These calculated values have been blurred a little, so none is exact.

This section concerns Amm2 BaTiO3(100) on a P42/nmc ZrO2(001) substrate, whose ΔEv (BaTiO3 relative to ZrO2) in approximate r2SCAN+rVV10 with HSE06 band edges is about 1.05 eV.
The entry for Pnma SrSnO3(010) on a Pnma SrHfO3(010) substrate records the approximate r2SCAN+rVV10 with HSE06 band edges ΔEv (SrSnO3 relative to SrHfO3) as -0.31 eV.
The approximate r2SCAN+rVV10 with HSE06 band edges ΔEv (Sb2Se3 relative to BeSe) for Pnma Sb2Se3(100) on a F-43m BeSe(100) substrate is 0.0 eV.
Within approximate r2SCAN+rVV10 with HSE06 band edges, the ΔEv (InBr relative to Sr4P2O) for Cmcm InBr(110) on I4/mmm Sr4P2O(001) comes to about -1.5 eV.
For Cm AlGa3N4(010) [wurtzite (11-20)] on a 4H SiC(11-20) substrate, the ΔEv (AlGa3N4 relative to SiC) at the approximate r2SCAN+rVV10 with HSE06 band edges level of theory is about -1.37 eV.
The approximate r2SCAN+rVV10 with HSE06 band edges prediction for the ΔEv (CsH relative to RbLuSe2) of Fm-3m CsH(110) on R-3m RbLuSe2(10-14) is -0.6 eV.
Approximate r2SCAN+rVV10 with HSE06 band edges ΔEv (Ca2SnO4 relative to AgAlTe2) for Pbam Ca2SnO4(010) on an I-42d AgAlTe2(103) substrate: about -2.66 eV.
The ΔEv (Li2Te relative to AlGaAs2) for Fm-3m Li2Te(111) on P-4m2 AlGaAs2(100) [zincblende (110)], according to approximate r2SCAN+rVV10 with HSE06 band edges, is about -0.6 eV.
The approximate r2SCAN+rVV10 with HSE06 band edges result for the ΔEv (AgGaSe2 relative to RuSe2) of I-42d AgGaSe2(101) on Pa-3 RuSe2(100) is about 0.4 eV.
Property: ΔEv (AgAlS2 relative to Cu2CdGeSe4); system: I-42d AgAlS2(101) on an I-42m Cu2CdGeSe4(001) substrate; approximate r2SCAN+rVV10 with HSE06 band edges value: about -1.69 eV.
In the case of P4mm BaTiO3(100) on a P63/mmc WSe2(0001) substrate, the ΔEv (BaTiO3 relative to WSe2) from approximate r2SCAN+rVV10 with HSE06 band edges is -0.63 eV.
